Calculated results with some random noise added

Formula, Space group, Case, Functional, Remark, Result
zinc-blende AlAs, -, O occupying one As site immediately neighbouring the V_Al defect, approximate HSE06, v_Al can rearrange into a lower defect, binding energy (attraction positive) for O_As(+1) + v_Al(0) → O_As–v_Al(+1) 1.58 eV
ferroelectric orthorhombic HfO2, -, Sr replacing a Hf atom beside a Sr atom occupying a Hf site, approximate HSE06, -, "energy lowering upon pairing, Sr_Hf(0) + Sr_Hf(0) → Sr_Hf–Sr_Hf(0) 0.59 eV"
SiC, P63mc, "Co migration by the interstitial mechanism, 4H, charge +1, unpaired electrons: 2", approximate r2SCAN, -, hopping barrier for long-range diffusion (within the (0 0 1) plane) 2.01 eV
h-BN, -, vacancy of B next to a vacancy of N, approximate HSE06, v_B can rearrange into a lower defect, binding energy (positive if they attract) (v_B(-1) + v_N(0) → v_B–v_N(-1)) 5.97 eV
B1 MgO, -, nearest-neighbor pair of Sc on the Mg site and Ga replacing a Mg atom, approximate HSE06, -, binding energy (attraction positive) for Ga_Mg(-1) + Sc_Mg(+1) → Ga_Mg–Sc_Mg(0) 0.43 eV
α-SnO, -, vacancy of Sn next to a vacancy of Sn, approximate HSE06, the host may rearrange around v_Sn–v_Sn(-2), neutral-state association energy 0.71 eV
monoclinic ZrO2, P21/c, vacancy of Zr next to interstitial H, approximate HSE06, the host may rearrange around v_Zr–H_i(+1); the host may rearrange around v_Zr(0); v_Zr can rearrange into a lower defect, binding energy (positive if they attract) (v_Zr(0) + H_i(+1) → v_Zr–H_i(+1)) 0.97 eV
ZnTe, F-43m, V_Te vacancy paired with a H_i interstitial, approximate HSE06, the host may rearrange around v_Te–H_i(-1); v_Te–H_i can rearrange into a lower defect, position of the +1/-1 level above the VBM 1.37 eV